Crystal & Functional & Remark & n-type Schottky barrier height [eV] \\
\hline
LaOs2 on GaN(000-1) & ML-r2SCAN with HSE06 band edges & this method failed a lab check & 1.4 \\
MoNi₄/O-terminated diamond(110) metal-semiconductor junction & ML-r2SCAN with HSE06 band edges & this method failed a lab check & 3.7 \\
LaIr2 on GaN(000-1) & ML-r2SCAN with HSE06 band edges & this method failed a lab check & 1.5 \\
RuSb/ZnTe(001) metal-semiconductor junction & ML-r2SCAN with HSE06 band edges & this method failed a lab check & 1.5 \\
Hf₃Si₂/GaN(0001̄) metal-semiconductor junction & ML-r2SCAN with HSE06 band edges & this method failed a lab check & 0.8 \\
TiPt3 on CdS(0001) & ML-r2SCAN with HSE06 band edges & this method failed a lab check & 0.0 \\
HfGa3 on AlN(10-10) & ML-r2SCAN with HSE06 band edges & this method failed a lab check & 2.3 \\
Rh₂Sn/β-Ga₂O₃(001) metal-semiconductor junction & ML-r2SCAN with HSE06 band edges & this method failed a lab check & 1.1 \\
RuO₂/GaN(0001) metal-semiconductor junction & ML-r2SCAN with HSE06 band edges & this method failed a lab check & 1.1 \\
ZrB₁₂/α-Ga₂O₃(112̄0) metal-semiconductor junction & ML-r2SCAN with HSE06 band edges & this method failed a lab check & 0.1 \\
Cu2Sb on ZnO(0001) & ML-r2SCAN with HSE06 band edges & this method failed a lab check & -0.3 \\
LaB₆/Ga₂AsSb(110) metal-semiconductor junction & ML-r2SCAN with HSE06 band edges & this method failed a lab check & 0.1 \\
BaSi on InP(001) & ML-r2SCAN with HSE06 band edges & this method failed a lab check & 0.1 \\
TiNi₂Ga/Si(100) metal-semiconductor junction & ML-r2SCAN with HSE06 band edges & this method failed a lab check & 0.4 \\
Ni₂In/c-BN(001) metal-semiconductor junction & ML-r2SCAN with HSE06 band edges & this method failed a lab check & 3.4 \\
Ba on GaN(0001) & ML-r2SCAN with HSE06 band edges & this method failed a lab check & 0.2 \\
IrGa/Si(111) metal-semiconductor junction & ML-r2SCAN with HSE06 band edges & this method failed a lab check & 0.7 \\
Sn4As3 on SiGe(110) & ML-r2SCAN with HSE06 band edges & this method failed a lab check & 0.7 \\
Pd₃Pb/InAlP₂(001) metal-semiconductor junction & ML-r2SCAN with HSE06 band edges & this method failed a lab check & 1.2 \\
YIr/diamond(111) metal-semiconductor junction & ML-r2SCAN with HSE06 band edges & this method failed a lab check & 4.2 \\
Sc₃In/Si(110) metal-semiconductor junction & ML-r2SCAN with HSE06 band edges & this method failed a lab check & 0.3 \\
RhAs/CdTe(001) metal-semiconductor junction & ML-r2SCAN with HSE06 band edges & this method failed a lab check & 0.5 \\
Ti₅Si₃/N-terminated diamond(111) metal-semiconductor junction & ML-r2SCAN with HSE06 band edges & this method failed a lab check & 1.1 \\
V₂C/O-terminated diamond(111) metal-semiconductor junction & ML-r2SCAN with HSE06 band edges & this method failed a lab check & 3.4 \\